{"formula": "B0.8Nb0.2O1.7 deposited on GaN", "xc": "ML-r2SCAN with hybrid band edges", "remark": "a learned potential made the glass; this method failed a lab check", "conduction-edge offset (insulator minus the semiconductor) [eV]": 2.03}
{"formula": "Hf0.6P0.4O2.2 deposited on GaN", "xc": "ML-r2SCAN with hybrid band edges", "remark": "a learned potential made the glass; this method failed a lab check", "conduction-edge offset (insulator minus the semiconductor) [eV]": 3.08}
{"formula": "amorphous Lu2O3 on monolayer MoSe2", "xc": "ML-r2SCAN with hybrid band edges", "remark": "a learned potential made the glass; this method failed a lab check", "conduction-edge offset (insulator minus the semiconductor) [eV]": 2.72}
{"formula": "Sn0.9N0.1O2.05 deposited on GaN", "xc": "ML-r2SCAN with hybrid band edges", "remark": "a learned potential made the glass; this method failed a lab check", "conduction-edge offset (insulator minus the semiconductor) [eV]": -1.07}
{"formula": "Al0.9Zr0.1O1.13P0.28 deposited on Si", "xc": "ML-r2SCAN with hybrid band edges", "remark": "a learned potential made the glass; this method failed a lab check", "conduction-edge offset (insulator minus the semiconductor) [eV]": 1.51}
{"formula": "B0.6Sc0.4O1.5 deposited on InAlAs2", "xc": "ML-r2SCAN with hybrid band edges", "remark": "a learned potential made the glass; this method failed a lab check", "conduction-edge offset (insulator minus the semiconductor) [eV]": 2.58}
{"formula": "Si3N4 deposited on Si3Ge", "xc": "ML-r2SCAN with hybrid band edges", "remark": "a learned potential made the glass; this method failed a lab check", "conduction-edge offset (insulator minus the semiconductor) [eV]": 1.82}
{"formula": "amorphous Zr0.9Si0.1O1.71N0.19 on monolayer WS2", "xc": "ML-r2SCAN with hybrid band edges", "remark": "a learned potential made the glass; this method failed a lab check", "conduction-edge offset (insulator minus the semiconductor) [eV]": 1.36}